Learned estimates of DFT results:

Compound	Symmetry	Theory	Remark	Ionization energy [eV]
TbYbPb₂O₇(001) surface	C2/c	ML-r²SCAN+rVV10	4f levels left out	6.09